Estimated by a model fitted to DFT

{"formula": "monoclinic HfO2", "case": "Mg_Hf-Se_O pair", "xc": "ML-estimated HSE06", "binding energy (positive if they attract) (Mg_Hf(0) + Se_O(+6) → Mg_Hf–Se_O(+6)) [eV]": 3.39}
{"formula": "monoclinic ZrO2", "case": "Li in place of one Zr atom next to P substituting for Zr", "xc": "estimated HSE06", "binding energy (positive if they attract) (Li_Zr(-3) + P_Zr(-1) → Li_Zr–P_Zr(-4)) [eV]": 0.17}
{"formula": "WSe2", "sg": "P63/mmc", "case": "B interstitial with charge -1, bulk 2H", "xc": "ML-predicted r2SCAN", "long-range migration barrier [eV]": 1.19}
{"formula": "wurtzite GaN", "sg": "P63mc", "case": "Nb replacing a Ga atom paired with P substituting for Ga", "xc": "ML-estimated HSE06", "remark": "shallow levels aren't counted", "ε(+2/+1) referenced to the valence band edge [eV]": 2.73}